README: all listed values are machine-learned estimates of what the stated method would give and should not be cited as calculations or measurements. Some random noise has been added.

Based on ML-estimated HSE06, the neutral binding energy (referenced to the two isolated neutral defects, positive if pairing is favoured) for the nearest-neighbour configuration of one Sb atom in place of a host N atom and one Cu atom in an interstitial position in cubic BN is estimated at 0.7 eV.
The table lists the ML-estimated HSE06 total binding energy (fully separated minus clustered, neutral charge states throughout) for a vacancy decorated with two As and two Se on adjacent substitutional sites in silicon as 9.1 eV.
The ML-estimated HSE06 functional places the defect-defect binding energy for an interstitial Al atom and P on the In sublattice side by side in crystalline InGaZnO4, with Ga and Zn ordered in rows (remark: all defects neutral) at 1.9 eV.
Q: What is the ML-estimated HSE06 association energy (energy released on pairing, with all species neutral) for an empty O lattice site and substitutional W on the Ge site in adjacent positions in the rutile GeO2 lattice? A: 0.7 eV.
Entry for the Cr_i defect located at the Ge(001)/Pt boundary (remark: an idealized interface): ML-estimated r2SCAN segregation energy (energy change on moving the dopant from inside the semiconductor to its most stable interface site) = -1.80 eV.
If ML-estimated r2SCAN+rVV10 is used for an interface holding O at 8.8 atoms per nm² between Au(001) and rutile-type IrO2(110) (remark: this method has passed no lab check, and failed one on pairs that react), the resulting separation energy per unit area (after relaxation, impurity kept on the side that minimizes the energy) is 1.96 J/m².
In ML-estimated HSE06, the pair binding energy associated with a vacancy on the Zr sublattice and the Re-on-Zr substitution on neighbouring sites in monoclinic ZrO2 (remark: all defects neutral) is 3.0 eV.
Checked the ML-estimated HSE06 neutral-pair binding energy for the first-neighbour pair formed by substitutional P on the Ge site and substitutional Re on the Si site in SiGe, ordered as zinc blende (the real alloy is random) and got 1.8 eV.
Density functional theory with ML-estimated HSE06 puts the interstitial-to-cluster binding energy for the complex formed when the B interstitial joins the dopant-decorated vacancy SbV in Ge (remark: all defects neutral) at 5.5 eV.
